Estimates for ideal, clean interfaces

Compound  Functional  Work of separation [J/m^2]
orthorhombic Y₃Ge₅ (011)/FeSi-type PdGa (100) interface  ML-predicted r2SCAN+rVV10  1.9
cubic LaNi₂ (111)/hexagonal titanium (0001) interface  ML-predicted r2SCAN+rVV10  2.9